Surrogate-model predictions

film of orthorhombic copper monotelluride (001) on cubic zirconium nitride (100) by surrogate r²SCAN+rVV10 => work of separation 1.34 J/m²
Im-3m Li(110) on I4/m Zr5Te4(110) by surrogate r²SCAN+rVV10 => work of separation 1.05 J/m²
P4/nmm Ta2Se(001) on P63mc CdBr2(0001) [4H polytype] by surrogate r²SCAN+rVV10 (remark: this method failed a lab check: work of separation) => work of separation 0.32 J/m²
film of hexagonal magnesium(0001) on cubic ruthenium monosilicide (100) by surrogate r²SCAN+rVV10 (remark: this method failed a lab check: work of separation) => work of separation 2.47 J/m²
film of tetragonal Ta3B2(111) on orthorhombic platinum monogermanide (101) by surrogate r²SCAN+rVV10 => work of separation 3.89 J/m²
film of orthorhombic dicalcium silicide (100) on rhombohedral magnesium titanate (0001) by surrogate r²SCAN+rVV10 => work of separation 1.83 J/m²
P-1 HfZrO4(001) [baddeleyite (001)] on R-3c Ga2O3(01-12) by surrogate r²SCAN+rVV10 => work of separation 2.56 J/m²
Fm-3m LiCl(100) on I-4 ZnGa2Se4(001) by surrogate r²SCAN+rVV10 => work of separation 0.42 J/m²
film of fcc silver(100) on rhombohedral Ga7Te10(01-12) by surrogate r²SCAN+rVV10 (remark: this method failed a lab check: work of separation) => work of separation 1.03 J/m²
rhodium(001) in contact with Sr-terminated strontium zirconate (010) (orthorhombic perovskite structure) by surrogate r²SCAN+rVV10 (remark: this method failed a lab check: a work of adhesion's change between two substrates) => work of separation 1.35 J/m²
film of hexagonal LaZn5(10-10) on hexagonal molybdenum mononitride (10-11) by surrogate r²SCAN+rVV10 => work of separation 2.69 J/m²
film of cubic Mo3Ga(110) on CsCl-type PrCd(110) by surrogate r²SCAN+rVV10 => work of separation 3.12 J/m²
Pm-3m NdHg(110) on Pmmn Cu3Al(001) by surrogate r²SCAN+rVV10 => work of separation 2.31 J/m²
R-3c LaAlO3(0001) on P4/nmm SrTiN2(001) by surrogate r²SCAN+rVV10 => work of separation 0.87 J/m²
film of tin selenide (100) [Pnma] on hexagonal CaAgAs(10-10) by surrogate r²SCAN+rVV10 => work of separation 0.9 J/m²
film of tetragonal rubidium tetrafluoroaluminate (100) on tetragonal calcium molybdate (101) by surrogate r²SCAN+rVV10 => work of separation 0.81 J/m²
film of cubic scandium monosulfide (100) on tetragonal ditantalum boride (211) by surrogate r²SCAN+rVV10 => work of separation 2.22 J/m²
film of D022 NbGa3(101) on orthorhombic zirconium digermanide (010) by surrogate r²SCAN+rVV10 => work of separation 2.84 J/m²
film of cubic thorium mononitride (111) on hexagonal magnesium(10-10) by surrogate r²SCAN+rVV10 => work of separation 1.81 J/m²
I4/mmm HfH2(101) on I4/mcm SrS2(112) by surrogate r²SCAN+rVV10 (remark: this method failed a lab check: work of separation) => work of separation 1.31 J/m²
film of fcc silver(100) on cubic cesium hexachloroplatinate (100) by surrogate r²SCAN+rVV10 (remark: this method failed a lab check: work of separation) => work of separation 0.26 J/m²
P4/mmm MnGa(001) on P63/mmc Ti3Al(0001) by surrogate r²SCAN+rVV10 => work of separation 3.96 J/m²
film of hexagonal samarium(0001) on trigonal platinum diselenide (0001) by surrogate r²SCAN+rVV10 => work of separation 2.45 J/m²
I4/mmm In(001) on P43212 Y2Ge2O7(001) by surrogate r²SCAN+rVV10 (remark: this method failed a lab check: work of separation) => work of separation 0.7 J/m²
Fd-3m Ti2C(111) on P63/mmc WS2(0001) by surrogate r²SCAN+rVV10 (remark: this method failed a lab check: work of separation) => work of separation 2.87 J/m²
film of cubic ZrRh3(111) on hexagonal SrAg5(11-21) by surrogate r²SCAN+rVV10 => work of separation 2.64 J/m²
film of tetragonal CuAu(001) on bcc sodium(110) by surrogate r²SCAN+rVV10 => work of separation 1.56 J/m²
Pm-3m PrCd(110) on Fd-3m PrPt2(110) by surrogate r²SCAN+rVV10 => work of separation 2.84 J/m²
film of monoclinic tantalum diarsenide (20-1) on orthorhombic chrome carbide (101) by surrogate r²SCAN+rVV10 => work of separation 3.04 J/m²
film of rhombohedral gallium fluoride (0001) on rhombohedral calcium carbonate (0001) by surrogate r²SCAN+rVV10 => work of separation 1.46 J/m²
film of C15 NdPt2(100) on cubic hafnium carbide (100) by surrogate r²SCAN+rVV10 => work of separation 2.48 J/m²
film of hexagonal Ti2GaC(0001) on tetragonal CoPt(001) by surrogate r²SCAN+rVV10 => work of separation 5.52 J/m²